# Learned estimates of DFT results for real and hypothetical materials

[ML-r2SCAN+rVV10] CuPd (110) on top of rock salt-structured TaN (001) (remark: this method failed a lab check): work of separation = 3.08 J/m²
[ML-r2SCAN meta-GGA] (Ce,Ta)Ox-inserted amorphous SiO2/HfO2 (inserted cations: 75% Ce, 25% Ta) (remark: a learned potential made the glass; this method failed a lab check; the HfO2 is largely crystalline): threshold shift = -0.473 V
[ML-r2SCAN meta-GGA] TiV/a-Al2O3, interfacial oxygen 4.5 nm⁻² (remark: a learned potential made the glass): unrelaxed work of separation = 2.73 J/m²
[ML-r2SCAN+rVV10] WAg2Se4 homobilayer (remark: this method failed a lab check): work of separation = 0.280 J/m²